These calculated values have been blurred a little, so none is exact

Compound  Symmetry  System  Method  Pairing energy (Be(Ga) (q = 0) + Fe(Ga) (q = 0) -> (Be(Ga)-Fe(Ga)) (q = 0), energy released on pairing) [eV]
wurtzite GaN  P63mc  Be on Ga's site next to Fe on Ga's site  approximate HSE06  0.32